CaLaNi₄Si₄ [Cmmm] / ML-DFT (r2SCAN) / bulk modulus 113 GPa